Neural-network predictions (not simulated directly).

With ML-r2SCAN, we obtain for the Va_Zn^0 defect in ZnMgSm (P-62m) (Zn-rich conditions) a defect formation energy of 1.3 eV. Calculations on the Va_Nb^0 defect in Nb5As6 (P63/mcm) (Nb-rich conditions) with ML-r2SCAN yield a defect formation energy of 1.8 eV. Calculations on the Va_Si^0 defect in In2SiSe (I-42d) (Si-rich conditions) with ML-r2SCAN+rVV10 yield a defect formation energy of 1.9 eV. With ML-r2SCAN+rVV10, we obtain for a neutral Ce vacancy in Ce2Te5 (Cmcm) (Ce-rich) a defect formation energy of 5.8 eV. With ML-r2SCAN, we obtain for the Va_Cu^0 defect in GaHg2CuS4 (I-42m) (Cu-rich conditions) a defect formation energy of 0.8 eV. With ML-r2SCAN, we obtain for a neutral O vacancy in SrLa3Ir2V2O12 (P1) (O-rich) a defect formation energy of 4.1 eV. Calculations on the Va_O^0 defect in AlBaO3 (C2/c) (O-rich conditions) with ML-r2SCAN yield a defect formation energy of 1.3 eV. With ML-r2SCAN, we obtain for the Va_S^0 defect in CrCu4S4 (I-42m) (S-rich conditions) a defect formation energy of 2.7 eV. Calculations on the Va_O^0 defect in ordered Sr0.5Ca0.5B2O4 (R3c) (O-rich conditions) with ML-r2SCAN+rVV10 yield a defect formation energy of 6.0 eV. Calculations on the Va_Ni^0 defect in Sn3NiDySb (Cmmm) (Ni-rich conditions) with ML-r2SCAN yield a defect formation energy of 1.1 eV. Calculations on the Va_C^0 defect in AlCo3C (R-3m) (C-rich conditions) with ML-r2SCAN yield a defect formation energy of 0.0 eV. Calculations on the Va_Mg^0 defect in MgSr2TeO6 (R-3) (Mg-rich conditions) with ML-r2SCAN yield a defect formation energy of 9.6 eV.